Task: estimate the ML-r2SCAN result for tantalum vanadium antimonide (Ta<sub>3</sub>V<sub>3</sub>Sb<sub>2</sub>) (I4/mmm).
Answer: resistivity at 300 K 71 μΩ cm

Task: estimate the ML-PBEsol result for HfSi3Ni4 (Cmmm).
Answer: resistivity at 300 K 18.3 μΩ cm

Q: What does ML-r2SCAN give for the La-Ni-Bi compound La<sub>4</sub>Ni<sub>5</sub>Bi<sub>2</sub> (P2/m)?
A: The resistivity at 300 K is 88 μΩ cm.

Task: estimate the ML-r2SCAN result for aluminum lead telluride (Al<sub>5</sub>Pb<sub>2</sub>Te<sub>2</sub>) (P4/m).
Answer: resistivity at 300 K 41.5 μΩ cm

Q: What does ML-PBEsol+SOC give for the Sr-Ga-Pd-Pt compound Sr<sub>3</sub>Ga<sub>3</sub>Pd<sub>7</sub>Pt<sub>2</sub> (P2/c)?
A: The resistivity at 300 K is 28.7 μΩ cm.

Q: What does ML-r2SCAN give for Zr4Ti6O5 (Imm2)?
A: The resistivity at 300 K is 69 μΩ cm.

Task: estimate the ML-r2SCAN result for Dy2NbCu3Si4 (P-4m2).
Answer: resistivity at 300 K 34.0 μΩ cm

Task: estimate the ML-r2SCAN result for hafnium zirconium nitride (Hf<sub>2</sub>ZrN) (C222<sub>1</sub>).
Answer: resistivity at 300 K 52 μΩ cm

Q: What does ML-r2SCAN give for yttrium manganese iron carbide (Y<sub>3</sub>MnFe<sub>2</sub>C<sub>6</sub>) (Amm2)?
A: The resistivity at 300 K is 100 μΩ cm.

Q: What does ML-r2SCAN give for titanium nickel germanide (Ti<sub>10</sub>NiGe<sub>14</sub>) (P6<sub>3</sub>/mmc)?
A: The resistivity at 300 K is 76 μΩ cm.

Task: estimate the ML-r2SCAN result for Y2Ge (Pnnm).
Answer: resistivity at 300 K 123 μΩ cm

Task: estimate the ML-r2SCAN result for cubic Co2SnTm (Fm-3m).
Answer: resistivity at 300 K 16.2 μΩ cm